Rough figures, taken from calculations and perturbed at random

| Crystal | Symmetry | Case | Theory | Remark | Thermodynamic +6/+5 level above the valence band [eV] |
|---|---|---|---|---|---|
| HfO2 | Pca21 | empty O lattice site in the first coordination shell of substitutional N on the O site | approximate HSE06 | N_O–v_O(+6) may not be converged; N_O–v_O(+5) may not be converged; a level of N_O–v_O may be missing | 0.59 |